Approximate values: calculated results with some random noise added.

We report the approximate HSE06 binding energy for EF at midgap (positive = bound) for substitutional Al on the Ga site next to substitutional Ti on the Ga site in beta-Ga2O3 as 0.36 eV.
Here the binding energy for (Ga_Zr–Nb_Zr)′′ formed from Ga_Zr′ + Nb_Zr′ (positive = bound) for substitutional Ga on the Zr site next to substitutional Nb on the Zr site in monoclinic ZrO2 is given by approximate PBE0 as -0.10 eV.
Checked the approximate HSE06 binding energy for (Hf_Al–H_i)^× formed from Hf_Al^• + H_i′ (positive = bound) for substitutional Hf on the Al site next to a H interstitial defect in α-Al2O3 (#167) and got 2.23 eV.
Turning to the W vacancy next to a H interstitial defect in 2H-WSe2, the approximate HSE06 binding energy for (V_W–H_i)′ formed from V_W′′ + H_i^• (positive = bound) amounts to 1.9 eV.
Modelling substitutional Sn on the Hf site next to a F interstitial defect in m-HfO2 (remark: Sn_Hf–F_i can rearrange into a lower defect; F_i can rearrange into a lower defect) with approximate r²SCAN, one finds that the binding energy for (Sn_Hf–F_i)′′′ formed from Sn_Hf′′ + F_i′ (positive = bound) is about 0.2 eV.
Approximate HSE06 puts the binding energy for (Al_Ga–In_Ga)^× formed from Al_Ga^× + In_Ga^× (positive = bound) for substitutional Al on the Ga site next to substitutional In on the Ga site in monoclinic Ga2O3 at 0.29 eV.
The approximate PBE0 binding energy for (Al_Hf–La_Hf)′′ formed from Al_Hf′ + La_Hf′ (positive = bound) for substitutional Al on the Hf site next to substitutional La on the Hf site in ordered Hf0.5Zr0.5O2 (#7, ordered alloy structure) is 0.0 eV.
Property: binding energy for EF at the VBM (positive = bound); system: substitutional Si on the As site next to substitutional Si on the As site in zinc blende GaAs; approximate HSE06 value: 0.1 eV.
The approximate r²SCAN functional places the binding energy for (Ta_Zr–V_O)^•• formed from Ta_Zr^• + V_O^• (positive = bound) for substitutional Ta on the Zr site next to the O vacancy in baddeleyite (ZrO2) at 0.26 eV.
In the approximate HSE06 description of substitutional Be on the Ga site next to substitutional Mg on the Ga site in monoclinic Ga2O3 (remark: the host may rearrange around Be_Ga–Mg_Ga(+1)), the binding energy for Fermi level at the host's own trapped hole's level (positive = bound) is 0.45 eV.
What does approximate HSE06 give for the binding energy for (Hf_Al–Si_Al)^•• formed from Hf_Al^• + Si_Al^• (positive = bound) of substitutional Hf on the Al site next to substitutional Si on the Al site in rhombohedral LaAlO3? about 0.1 eV.
For a system consisting of substitutional Hf on the Y site next to the O vacancy in cubic Y2O3, the approximate PBE0 binding energy for (Hf_Y–V_O)^•• formed from Hf_Y^• + V_O^• (positive = bound) is about 0.0 eV.
Here the binding energy for (Be_B–H_i)^× formed from Be_B′ + H_i^• (positive = bound) for substitutional Be on the B site next to a H interstitial defect in h-BN is given by approximate PBE0 as 1.8 eV.
Evaluating the binding energy for EF at midgap (positive = bound) for As on C's site next to interstitial H in C (Fd-3m) with approximate HSE06 gives about 0.31 eV.
If approximate r²SCAN is used for substitutional La on the Al site next to substitutional La on the Al site in sapphire (Al2O3), the resulting binding energy for (La_Al–La_Al)^•• formed from La_Al^• + La_Al^• (positive = bound) is 0.40 eV.
Turning to substitutional Cd on the Ga site next to substitutional Sc on the Ga site in wurtzite GaN, the approximate HSE06 binding energy for (Cd_Ga–Sc_Ga)^× formed from Cd_Ga^× + Sc_Ga^× (positive = bound) amounts to about 0.35 eV.
In approximate r²SCAN, the binding energy for (B_Si–V_O)′ formed from B_Si′ + V_O^× (positive = bound) associated with substitutional B on the Si site next to the O vacancy in sinoite (Si2N2O) is about 0.4 eV.
For substitutional C on the O site next to the O vacancy in baddeleyite-type HfO2, the binding energy for (C_O–V_O)^•••• formed from C_O^•• + V_O^•• (positive = bound) at the approximate PBE0 level of theory is 0.08 eV.
